README: all listed values are machine-learned estimates of what the stated method would give and should not be cited as calculations or measurements. Some random noise has been added.

Based on surrogate r2SCAN, the segregation energy (dopant energy at the best interface site minus that inside the semiconductor) for one Ni atom in an interstitial position at the buried interface of Ru-covered SiGe(001) (remark: an idealized interface) is estimated at -1.71 eV.
Going by surrogate r2SCAN+rVV10, the work of adhesion (energy per area to part the interface into relaxed surfaces, leaving the impurity where the energy is lower) for the Ni(111)/VN(110) (rock salt structure) stack with 10.1 Cl atoms per square nanometre between the layers (remark: this method has passed no lab check, and failed one on pairs that react) should be 0.96 J/m2.
Surrogate HSE06 predicts the defect-defect binding energy for the Fe_Ga substitutional defect adjacent to Se substituting for O in InGaZnO4 (P2/m) (remark: all defects neutral) to be 0.64 eV.
Within surrogate r2SCAN, the interface segregation energy for substitutional As in the interfacial region of amorphous SiO2/Si(001) (remark: an idealized interface; a learned potential made the glass) comes to -0.3 eV.
[surrogate HSE06] The binding energy (drop in energy from two distant neutral defects to one neutral pair) for BeO containing interstitial Fe and the F-on-O substitution as nearest neighbours is about -0.1 eV.
Here the incremental binding energy (separate cluster and interstitial minus the combined complex, all neutral) for the complex formed when the B_i defect joins the Te2V complex in silicon is given by surrogate HSE06 as 4.0 eV.
The surrogate HSE06 number for the sequential binding energy (energy with which the preformed neutral cluster holds one further neutral interstitial) of a vacancy decorated with one Te on adjacent substitutional sites in germanium with the Li_i defect attached is about 1.35 eV.
If you need the binding energy (energy released when two neutral defects form a neutral pair) for the V_Mo defect and the N-on-S substitution in adjacent positions in the monolayer MoS2 lattice, surrogate HSE06 gives 0.55 eV.
The predicted neutral-pair binding energy (positive when the pair is more stable than its separate neutral parts) for the nearest-neighbour pair of H occupying one O site and one Ni atom in an interstitial position in bixbyite In2O3, using surrogate HSE06, is 1.5 eV.
Estimated association energy (energy released on pairing, with all species neutral) for the nearest-neighbour configuration of Sb at a site normally held by Si and S at a site normally held by Ge in SiGe, ordered as zinc blende (the real alloy is random) (surrogate HSE06): 0.9 eV.
